ML-r2SCAN predicts that K2V2O5F2 (C2/c) has a gap to the next-higher conduction band of 0.1 eV.
ML-r²SCAN+rVV10 predicts that RbSbSe2 (No. 14) has a gap to the next-higher conduction band of 0.1 eV.
ML-r²SCAN+rVV10 gives Zr6Mo12O47Te (No. 8) a gap to the next-higher conduction band of 0.1 eV.
ML-r²SCAN+rVV10 predicts that TlBr2Cl (No. 52) has a gap to the next-higher conduction band of 0.2 eV.
ML-r2SCAN predicts that AgUPO6 (No. 14) has a gap to the next-higher conduction band of 0.0 eV.
ML-r²SCAN+rVV10 predicts that C7H5NdN7S (No. 15) has a gap to the next-higher conduction band of 0.0 eV.
ML-r²SCAN+rVV10 gives KRbTiSe3 (No. 8) a gap to the next-higher conduction band of 0.6 eV.
ML-r2SCAN predicts that BaMg6O(PO4)4 (No. 2) has a gap to the next-higher conduction band of 1.3 eV.
ML-r2SCAN gives KTlZnF6 (No. 163) a gap to the next-higher conduction band of 0.4 eV.
ML-r2SCAN gives Ac4O4S3 (No. 38) a gap to the next-higher conduction band of 0.9 eV.
ML-r2SCAN predicts that NaLiSeO4 (No. 82) has a gap to the next-higher conduction band of 3.4 eV.
ML-r²SCAN+rVV10 gives KNaBa2S3 (No. 160) a gap to the next-higher conduction band of 0.7 eV.
ML-r²SCAN+rVV10 predicts that C12H11NO2S2 (No. 2) has a gap to the next-higher conduction band of 0.1 eV.
ML-r2SCAN gives AgBiMo2O8 (No. 12) a gap to the next-higher conduction band of 0.2 eV.
ML-r²SCAN+rVV10 predicts that Ge3Mo2O12 (P2/m) has a gap to the next-higher conduction band of 0.2 eV.
ML-r²SCAN+rVV10 predicts that C2H6NO4CsS2 (No. 14) has a gap to the next-higher conduction band of 0.5 eV.
ML-r2SCAN predicts that Al3O4F (Cc) has a gap to the next-higher conduction band of 2.2 eV.
ML-r²SCAN+rVV10 gives GaB3As4 (I-42m) a gap to the next-higher conduction band of 0.1 eV.
ML-r2SCAN predicts that AgZn3(CO3)4 (No. 5) has a gap to the next-higher conduction band of 4.2 eV.
ML-r²SCAN+rVV10 gives K2Ag2GeSe4 (No. 70) a gap to the next-higher conduction band of 0.7 eV.
ML-r²SCAN+rVV10 gives RbNaGa2SiS6 (No. 2) a gap to the next-higher conduction band of 0.4 eV.
ML-r²SCAN+rVV10 predicts that TlAg2RhCl6 (No. 148) has a gap to the next-higher conduction band of 0.2 eV.
ML-r²SCAN+rVV10 predicts that Cs6HI2Cl3 (No. 12) has a gap to the next-higher conduction band of 0.3 eV.
ML-r2SCAN gives Ag5Bi3B2S3O7 (No. 9) a gap to the next-higher conduction band of 0.4 eV.